| Compound | Functional | Remark | Interfacial work of separation [J/m^2] |
|---|---|---|---|
| P4/nmm SnO(001) on I-42d CuInSe2(110) | ML-r2SCAN+rVV10 | this method failed a lab check | 0.40 |
| Pnma Ni2Si(001) on Fm-3m TbTe(100) | ML-r2SCAN+rVV10 | this method failed a lab check | 2.09 |
| CuAu₃(110) (Pm3̄m)/NiTiO₃(0001) (R3̄) interface | ML-r2SCAN+rVV10 | this method failed a lab check | 1.52 |
| LuMg(100) (Pm3̄m)/PdAs₂(100) (Pa3̄) interface | ML-r2SCAN+rVV10 | this method failed a lab check | 3.45 |
| Fm-3m Li2S(110) on P42/mnm MoO2(100), fit 2 | ML-r2SCAN+rVV10 | this method failed a lab check | 0.76 |
| Ta₃N₅(001) (Cmcm)/CaO(100) (Fm3̄m) interface, lattice match 2 | ML-r2SCAN+rVV10 | this method failed a lab check | 1.42 |
| TaO₂(100) (P4₂/mnm)/MoTe₂(0001) (P6₃/mmc) interface, lattice match 2 | ML-r2SCAN+rVV10 | this method failed a lab check | 0.27 |
| CrO₂(110) (P4₂/mnm)/Bi₂Te₃(0001) (R3̄m) interface | ML-r2SCAN+rVV10 | this method failed a lab check | 0.41 |